Estimates, from a fitted model

# ML-estimated enthalpy of formation [eV/atom]; ML-estimated Debye characteristic temperature [K]; ML-estimated average atomic volume [Å³/atom]; ML-estimated thermal conductivity [W/(m K)]; ML-estimated compression modulus [GPa]
Be2Si is -0.08, 959, 11.67, 41.9, 105
Se0.52Te0.48 is -0.03, 156, 29.2, 1.75, 18.6
HfAl0.58Zn2.42 (Pm-3m) is -0.35, 330, 16.35, 30.0, 107
Ge2Ru is -0.27, 444, 15.29, 6.1, 169
Li0.35Zn0.2Co0.8O2 is -1.36, 455, 9.87, 3.98, 108
LaAl0.53Ni4.47 is -0.34, 366, 14.63, 19.3, 130
ReGa3S8 is -0.67, 249, 22.3, 4.20, 32.0
GeSe3 is -0.23, 170, 27.2, 1.73, 15.6
Er3Al11 is -0.37, 383, 19.03, 30.3, 80
AlNa3N2 is -0.61, 506, 13.73, 4.16, 65
LaAl0.1Ni4.9 is -0.27, 365, 14.39, 32.8, 135
K3TlBr6 is -1.45, 124, 35.6, 0.480, 13.2
Ca3Ge (P6_3/mmc) is -0.50, 298, 31.6, 1.19, 32.4
Cs3HfF7 is -3.58, 187, 21.2, 0.84, 24.8
Hf5Ga2.88Sn0.12 is -0.48, 280, 19.53, 5.6, 123
Rb2GeBr6 is -1.34, 133, 32.4, 0.58, 13.5
Na3BAs2 is -0.35, 222, 24.8, 2.24, 20.7
Al0.8Zr0.2Ru is -0.68, 454, 14.20, 40.6, 206
NaH2O3N is -0.90, 321, 11.27, 1.40, 20.3
rubidium tetrabromopalladate is -1.41, 131, 37.0, 0.95, 12.1
Sr(HS)2 is -1.10, 236, 20.2, 3.91, 20.8
H2PdO2 is -0.84, 334, 9.07, 7.3, 60
Rb2NaGdCl6 is -2.43, 200, 29.9, 0.97, 21.7
BaMnF6 is -3.25, 292, 13.66, 1.94, 47.9
PrTaTe4 (P2/c) is -0.89, 160, 30.2, 0.86, 38.9
CoBrO is -0.91, 220, 17.68, 5.8, 32.1
CeMn2 is -0.13, 238, 18.20, 5.5, 68
Tb(OK)3 is -2.32, 299, 20.1, 1.79, 48.3
MgN is -0.69, 710, 11.30, 10.7, 106
SnPd2 is -0.60, 215, 16.38, 27.3, 140
Si9Co2 is -0.20, 600, 14.28, 22.9, 142
LaCd2 (Fd-3m) is -0.37, 180, 26.5, 13.2, 48.8